# ML estimates for possibly hypothetical materials (not calculations)

- InGaAs2(110)–Hf2Au interface: ML-DFT-r2SCAN γ_int 0.25 J m⁻²
- CrNbO8Si2 (No. 119): ML-r2SCAN+U hole effective mass 3.15 m₀
- Sr2AgGa3 (Fmmm), (110) surface: ML-DFT-r2SCAN work function φ 3.27 eV
- Na-Sn-Bi compound NaSn2Bi (No. 51): ML-r2SCAN+rVV10 shear modulus μ 13.1 GPa